Predictions of a model fitted to DFT for materials that may not exist (not calculations).

* Zn5Ta4O15 (I4/mcm): ML-DFT-r2SCAN maximum phonon frequency 911 cm⁻¹
* BaPr2MnO5 (P1): ML-DFT-r2SCAN maximum phonon frequency 620 cm⁻¹
* CeMoO4Cl (P21/c): ML-DFT-r2SCAN maximum phonon frequency 958 cm⁻¹
* TmWO4Cl (C2/m): ML-DFT-r2SCAN maximum phonon frequency 1028 cm⁻¹
* Cd3BeTe4 (I-42m): ML-r2SCAN+rVV10 maximum phonon frequency 428 cm⁻¹
* Ca8TiCd3SnN10 (P-1): ML-DFT-r2SCAN maximum phonon frequency 729 cm⁻¹
* GaC4N2H4I3 (P-1): ML-r2SCAN+rVV10 maximum phonon frequency 3261 cm⁻¹
* Cu2InMgSe3O (P1): ML-DFT-r2SCAN maximum phonon frequency 524 cm⁻¹
* PoS2 (C2): ML-r2SCAN+rVV10 maximum phonon frequency 364 cm⁻¹
* CaZnCdF6 (C2/c): ML-r2SCAN+U maximum phonon frequency 497 cm⁻¹
* Nd2NiB2O7 (P4/mmm): ML-r2SCAN+U maximum phonon frequency 1241 cm⁻¹
* Na3Mg3TiVN8 (P1): ML-DFT-r2SCAN maximum phonon frequency 1054 cm⁻¹